Predictions of a model fitted to DFT for known or invented materials:

ML-DFT-r2SCAN run on Mg₃Sr gate on a-Al₂O₃ (remark: a learned potential made the glass) finished: rigid work of separation = 1.88 J/m2